Estimates from a network trained on simulations for possibly hypothetical materials (not simulated directly):

* SnNa₂S₃ [C2/m]: ML-r²SCAN shear modulus 28.0 GPa
* Al₅MgBa₆ [Cmmm]: ML-r²SCAN shear modulus 16.4 GPa
* Y5Ho3Si5Ru2 [P2/c]: ML-r²SCAN shear modulus 49 GPa
* Al₃Si₃P₇ [P3̄m1]: ML-r²SCAN+rVV10 shear modulus 41.6 GPa
* PdBe₄Y₅ [P4/mmm]: ML-r²SCAN shear modulus 39.5 GPa
* AgP₂O₆ [P1̄]: ML-r²SCAN+U shear modulus 21.7 GPa
* CrCo4Ni [P4/mmm]: ML-r²SCAN shear modulus 105 GPa
* MgRuO4 [I-4]: ML-r²SCAN shear modulus 6.5 GPa